Task: estimate the ML-HSE06 + spin-orbit coupling result for Hg0.3125Zn0.375Cd0.3125Se/In0.25Ga0.75As on a (001) InP substrate.
Answer: predicted Eg(first layer) 0.98 eV

Task: estimate the ML-r2SCAN+rVV10 shifted to the HSE06 gap result for P2H7C22N21 (Amm2).
Answer: V-number 24.9